Ga<sub>4</sub>SiSb<sub>3</sub> (1 0 0) in P-43m by ML-RPBE -> ΔE_H (RPBE) -0.14 eV
Nb4C3 in Cmmm by ML-DFT (PBEsol) -> intrinsic resistivity at 300 K 25.1 μΩ·cm
Mo(AsF<sub>6</sub>)F (0 1 1) in Pnma, from the bulk band edges by ML-HSE06 hybrid DFT -> VBM depth below vacuum 8.75 eV
LaMg<sub>4</sub>Co in P-31m by ML-r2SCAN meta-GGA -> plasma frequency 2.99 eV
In (101)/1L WS<sub>2</sub> junction by ML-r²SCAN+rVV10 -> work of separation without relaxation 0.40 J/m^2
In<sub>0.3125</sub>Ga<sub>0.6875</sub>N–Al<sub>0.75</sub>Ga<sub>0.25</sub>N heterointerface, pseudomorphic on GaN(0001) by ML-HSE06 with spin–orbit coupling (remark: this method failed a lab check) -> conduction band offset of Al<sub>0.75</sub>Ga<sub>0.25</sub>N with respect to In<sub>0.3125</sub>Ga<sub>0.6875</sub>N 1.71 eV
ZnIn<sub>2</sub> in I4/mmm by ML-r2SCAN meta-GGA (remark: without LO-TO splitting) -> top zone-centre optical mode 152 cm⁻¹
Y<sub>5</sub>Si<sub>2</sub>As<sub>2</sub> (1 0 0) in Cmce by ML-r2SCAN meta-GGA -> work function φ 3.97 eV
Mg<sub>3</sub>InAs<sub>3</sub> (1 0 0) in Pnma by an ML model of the study of adsorption in HSE06+D4 (starting from r²SCAN's structures) -> adsorption energy E<sub>ads</sub> of CO calculated using HSE06 with the D4 dispersion correction -0.37 eV
La<sub>2</sub>Pd<sub>6</sub>Bi in C2/m by ML-r2SCAN meta-GGA -> enthalpy of formation -0.71 eV per atom
Sc<sub>6</sub>Mg<sub>2</sub>Co in Amm2 by ML-r2SCAN meta-GGA -> plasma frequency 1.72 eV
Mg<sub>3</sub>Al<sub>2</sub>Ga<sub>3</sub>BiS<sub>12</sub> in P4/nnc by ML-HSE06 hybrid DFT -> predicted band-gap energy 3.01 eV